Estimates for ideal, clean interfaces

Calculations on Fm-3m Ac(100) on R-3c LaAlO3(01-12) with ML-r²SCAN+rVV10 (remark: this method failed a lab check: work of separation) yield a work of separation of 1.45 J m⁻². With ML-r²SCAN+rVV10, we obtain for germanium(111) [Fd-3m] on thallium indium diselenide (100) [I4/mcm] a work of separation of 0.95 J m⁻². With ML-r²SCAN+rVV10, we obtain for Pm-3m SrHg(111) on Pm-3n Mo3Ga(110) a work of separation of 2.49 J m⁻². Calculations on palladium diarsenide (110) [Pa-3] on potassium aurate (010) [Pmmm] with ML-r²SCAN+rVV10 (remark: this method failed a lab check: work of separation) yield a work of separation of 0.29 J m⁻². Calculations on TiW(100) [Fd-3m] [bcc (100)] on SrMg2N2(0001) [P-3m1] with ML-r²SCAN+rVV10 (remark: this method failed a lab check: work of separation) yield a work of separation of 2.24 J m⁻². Calculations on vanadium diboride (10-12) [P6/mmm] on Ti4O5(001) [I4/m] with ML-r²SCAN+rVV10 yield a work of separation of 2.97 J m⁻². Calculations on cobalt(100) [Fm-3m] on zinc monoantimonide (100) [Pbca] with ML-r²SCAN+rVV10 (remark: this method failed a lab check: work of separation) yield a work of separation of 2.55 J m⁻². Calculations on gallium(100) [Cmce] on scandium digermanide (010) [Cmcm] with ML-r²SCAN+rVV10 yield a work of separation of 1.92 J m⁻². Calculations on tantalum(110) on a brookite-structured titanium dioxide (001) substrate with ML-r²SCAN+rVV10 (remark: this method failed a lab check: a work of adhesion's change between two substrates) yield a work of separation of 2.64 J m⁻². With ML-r²SCAN+rVV10, we obtain for silver metasilicate (001) [P212121] on Ca3AsN(100) [Pnma] a work of separation of 3.01 J m⁻². Calculations on Pt2Ge3(100) [Pnma] on magnesium silicon nitride (100) [Pna21] with ML-r²SCAN+rVV10 (remark: this method failed a lab check: work of separation) yield a work of separation of 1.92 J m⁻². Calculations on palladium monogermanide (011) [Pnma] on chromium(100) [Im-3m] with ML-r²SCAN+rVV10 yield a work of separation of 2.64 J m⁻². With ML-r²SCAN+rVV10, we obtain for niobium arsenide (101) [I41md] on TmIn3(111) [Pm-3m] a work of separation of 2.02 J m⁻². With ML-r²SCAN+rVV10, we obtain for lead telluride (100) [Fm-3m] on boron phosphide (100) [F-43m] a work of separation of 1.55 J m⁻². With ML-r²SCAN+rVV10, we obtain for thulium(0001) [P63/mmc] on tungsten disulfide (0001) [P63/mmc] (remark: this method failed a lab check: work of separation) a work of separation of 1.72 J m⁻². With ML-r²SCAN+rVV10, we obtain for lead(100) [Fm-3m] on thallium indium ditelluride (100) [I4/mcm] (remark: this method failed a lab check: work of separation) a work of separation of 0.44 J m⁻². Calculations on tantalum disilicide (10-11) [P6422] on silver iodide (110) [F-43m] with ML-r²SCAN+rVV10 (remark: this method failed a lab check: work of separation) yield a work of separation of 0.92 J m⁻². With ML-r²SCAN+rVV10, we obtain for ditantalum boride (101) [I4/mcm] on lanthanum bismuthide (100) [Fm-3m] a work of separation of 2.12 J m⁻². With ML-r²SCAN+rVV10, we obtain for trimolybdenum silicide (111) [Pm-3n] on sodium arsenide (0001) [P63/mmc] (remark: this method failed a lab check: work of separation) a work of separation of 1.48 J m⁻². Calculations on P4/mmm FePt(101) on R-3m Y2C(0001) with ML-r²SCAN+rVV10 yield a work of separation of 3.47 J m⁻². Calculations on lutetium monosulfide (100) [Fm-3m] on LuIr2(111) [Fd-3m] with ML-r²SCAN+rVV10 yield a work of separation of 3.01 J m⁻². Calculations on Fm-3m CoSi2(110) on Cmc21 Ca3Ti2O7(100) with ML-r²SCAN+rVV10 (remark: this method failed a lab check: work of separation) yield a work of separation of 1.05 J m⁻². With ML-r²SCAN+rVV10, we obtain for TbHg(111) [Pm-3m] on CsS(010) [Immm] (remark: this method failed a lab check: work of separation) a work of separation of 1.85 J m⁻². Calculations on aluminum diboride (10-11) [P6/mmm] on zinc telluride (110) [F-43m] with ML-r²SCAN+rVV10 (remark: this method failed a lab check: work of separation) yield a work of separation of 0.54 J m⁻². Calculations on P-6m2 MoC(10-10) on Fd-3m Ti2C(110) with ML-r²SCAN+rVV10 yield a work of separation of 4.44 J m⁻². Calculations on zirconium monosilicide (010) [Cmcm] on titanium diboride (0001) [P6/mmm] with ML-r²SCAN+rVV10 yield a work of separation of 4.91 J m⁻². With ML-r²SCAN+rVV10, we obtain for titanium monosilicide (110) [Pnma] on hafnium digermanide (010) [Cmcm] a work of separation of 2.53 J m⁻². With ML-r²SCAN+rVV10, we obtain for P-6m2 MoC(10-10) on Pnma LaBO3(011) (remark: this method failed a lab check: work of separation) a work of separation of 0.62 J m⁻². With ML-r²SCAN+rVV10, we obtain for tantalum diboride (10-11) [P6/mmm] on barium bismuthate (10-1) [C2/m] (remark: this method failed a lab check: work of separation) a work of separation of 2.92 J m⁻². Calculations on Pm-3m KMgF3(100) on Fm-3m BaS(100) with ML-r²SCAN+rVV10 yield a work of separation of 0.5 J m⁻². Calculations on dirhodium phosphide (100) [Fm-3m] on copper tantalum selenide (100) [P-43m] with ML-r²SCAN+rVV10 (remark: this method failed a lab check: work of separation) yield a work of separation of 1.89 J m⁻². With ML-r²SCAN+rVV10, we obtain for Fm-3m Pb(111) on P21/m MoTe2(001) a work of separation of 0.6 J m⁻².